Surrogate-model predictions

According to estimated r2SCAN+rVV10, Pm-3m ZrRh3(111) on Pm-3m SrTl(100) has an ideal work of separation of 2.54 J/m².